Calculated results with some random noise added

diamond-cubic germanium, P–H complex (P<sub>Ge</sub>–H<sub>i</sub>) by approximate hybrid DFT (HSE06) → association energy (p-type limit, E<sub>F</sub> = E<sub>v</sub>, energy cost of separating the pair) -0.33 eV
rock-salt magnesia, Ti–H complex (Ti<sub>Mg</sub>–H<sub>i</sub>) by approximate hybrid DFT (HSE06) → acceptor level (-/0) above E<sub>v</sub> 5.7 eV
indium gallium zinc oxide (P2/m), La interstitial migration, ordered crystalline, +3 charge state by approximate hybrid DFT (HSE06) (remark: In r2SCAN another form that isn't compact lies up to 0.5 eV below the one that the barrier counts from) → ΔE<sub>m</sub> ([0 1 0] direction) 2.23 eV
wurtzite zinc(II) oxide (P6<sub>3</sub>mc), N–vacancy complex (N<sub>O</sub>–Vac<sub>Zn</sub>) by approximate hybrid DFT (HSE06) (remark: N_O–v_Zn can rearrange into a lower defect) → association energy (neutral pair from neutral constituents, energy cost of separating the pair) 2 eV